Y<sub>5</sub>Cu<sub>5</sub>Ir<sub>2</sub>Pd<sub>3</sub>Pt<sub>3</sub>Rh<sub>2</sub> in P3m1 by ML-r2SCAN → Im ε<sub>inter</sub> at ħω = 1 eV 41
LaZnAl<sub>6</sub> in P4/mmm by ML-r2SCAN → Im ε<sub>inter</sub> at ħω = 1 eV 49
Mg3Zn4GeRuPt4 in Immm by ML-r2SCAN → Im ε<sub>inter</sub> at ħω = 1 eV 36
YMnFe<sub>4</sub>Ge<sub>4</sub> in P4/mmm by ML-r2SCAN → Im ε<sub>inter</sub> at ħω = 1 eV 33
Ba<sub>6</sub>SrMg<sub>2</sub>ZrAu<sub>2</sub> in R-3m by ML-r2SCAN → Im ε<sub>inter</sub> at ħω = 1 eV 28
Ta<sub>4</sub>Mn<sub>7</sub>Nb<sub>2</sub>V<sub>5</sub>Mo<sub>4</sub> in Cmm2 by ML-r2SCAN → Im ε<sub>inter</sub> at ħω = 1 eV 52
SnNi<sub>2</sub>Ir in R3m by ML-r2SCAN → Im ε<sub>inter</sub> at ħω = 1 eV 42
ZrTiSnC in P-3m1 by ML-r2SCAN → Im ε<sub>inter</sub> at ħω = 1 eV 25
LaMgPt in P-62m by ML-r2SCAN → Im ε<sub>inter</sub> at ħω = 1 eV 32
Sc<sub>6</sub>Ti<sub>6</sub>MnGe<sub>4</sub>Rh in P-4m2 by ML-r2SCAN → Im ε<sub>inter</sub> at ħω = 1 eV 33
ThTaN<sub>2</sub> in P6<sub>3</sub>/mmc by ML-r2SCAN → Im ε<sub>inter</sub> at ħω = 1 eV 23
Pd4PtCu3 in P2/m by ML-r2SCAN → Im ε<sub>inter</sub> at ħω = 1 eV 45
Ca<sub>3</sub>Mg<sub>2</sub>In in P-3m1 by ML-r2SCAN → Im ε<sub>inter</sub> at ħω = 1 eV 14
Sc<sub>6</sub>BiSb<sub>3</sub>Te<sub>2</sub> in C2/m by ML-r2SCAN → Im ε<sub>inter</sub> at ħω = 1 eV 6
Pd5CrPb in P4/mmm by ML-r2SCAN → Im ε<sub>inter</sub> at ħω = 1 eV 43
Ag<sub>2</sub>AsSe<sub>3</sub> in Pmm2 by ML-r2SCAN → Im ε<sub>inter</sub> at ħω = 1 eV 7
Ca<sub>2</sub>AgTe<sub>3</sub> in Cmcm by ML-r²SCAN+rVV10 → Im ε<sub>inter</sub> at ħω = 1 eV 8
La<sub>7</sub>ZnIn<sub>3</sub>Ga<sub>2</sub>Pt in P3m1 by ML-r2SCAN → Im ε<sub>inter</sub> at ħω = 1 eV 41
Ca3Be2Si4 in P-62m by ML-r2SCAN → Im ε<sub>inter</sub> at ħω = 1 eV 11
Hf<sub>4</sub>GaNb<sub>3</sub>P<sub>8</sub> in R-3m by ML-r2SCAN → Im ε<sub>inter</sub> at ħω = 1 eV 31
Sc8OsCu2 in C2/m by ML-r2SCAN → Im ε<sub>inter</sub> at ħω = 1 eV 33
Pt3Ni3In2 in Pmmm by ML-r2SCAN → Im ε<sub>inter</sub> at ħω = 1 eV 53
Au<sub>3</sub>Ge<sub>2</sub>S in C2/c by ML-r2SCAN → Im ε<sub>inter</sub> at ħω = 1 eV 29
MgTa7Nb3N11 in R3m by ML-r2SCAN → Im ε<sub>inter</sub> at ħω = 1 eV 32
MnIrGa<sub>2</sub> in P4/mmm by ML-r2SCAN → Im ε<sub>inter</sub> at ħω = 1 eV 25
ZrGe<sub>5</sub>Ga<sub>2</sub> in P2 by ML-r2SCAN → Im ε<sub>inter</sub> at ħω = 1 eV 42
Ca<sub>6</sub>Al<sub>11</sub>Ni<sub>5</sub>Pt in Pm by ML-r2SCAN → Im ε<sub>inter</sub> at ħω = 1 eV 32
La3Rb5 in Cmcm by ML-r2SCAN → Im ε<sub>inter</sub> at ħω = 1 eV 22
Zr<sub>3</sub>TiMn<sub>2</sub>CuAs<sub>2</sub> in P-62m by ML-r2SCAN → Im ε<sub>inter</sub> at ħω = 1 eV 32
BaCu<sub>4</sub>Al<sub>6</sub> in P-6m2 by ML-r2SCAN → Im ε<sub>inter</sub> at ħω = 1 eV 53
MgAsO in P2<sub>1</sub>3 by ML-r2SCAN → Im ε<sub>inter</sub> at ħω = 1 eV 8
Zr<sub>3</sub>Zn<sub>36</sub>Pd<sub>19</sub> in Pmmm by ML-r2SCAN → Im ε<sub>inter</sub> at ħω = 1 eV 45